# A fitted model's guesses for possibly hypothetical materials (not first-principles results)

monolayer BiOCl on Pt(110) by ML-r²SCAN+rVV10 -> unrelaxed work of separation W_sep 0.72 J m-2
amorphous As29Ge25Se46 by ML-r²SCAN with HSE06's shift (remark: a learned potential made the glass; this method failed a lab check) -> predicted optical gap E_opt from Tauc extrapolation 1.25 eV
amorphous In32Se54Sn14 by ML-r²SCAN+rVV10 (remark: a learned potential made the glass) -> E-modulus 32.8 GPa
Si0.875Ge0.125/Si0.125Ge0.875 heterojunction, coherently strained to (001)-oriented Si0.25Ge0.75 by ML-HSE06+SOC (remark: this method failed a lab check) -> ΔEv (Si0.875Ge0.125 relative to Si0.125Ge0.875) -0.46 eV
tetragonal Ti-V-W-Cd compound Ti2V5W2Cd5 [P4/mmm], (112) face by ML-r²SCAN -> work function Φ 4.06 eV
V2O5 [Fdd2], (110) surface, from the bulk band edges by ML-HSE -> ionisation energy 9.99 eV
amorphous Ni16P30Sr19Ti35 by ML-r²SCAN (remark: a learned potential made the glass) -> volumetric mass density 4.33 g/cc
triclinic Si22H30MgO10 [P-1] by ML-r²SCAN+rVV10 -> CBM effective mass 3.9 mₑ